Machine-learning estimates for possibly hypothetical materials (not calculations):

Compound & Symmetry & Case & Method & Total energy change on exchanging the positions of two nearby atoms [eV] \\
\hline
orthorhombic Ti₅AlSb₃ & Pnma & titanium–aluminum anti-site defect pair, charge: 0 & ML-r2SCAN & 1.54 \\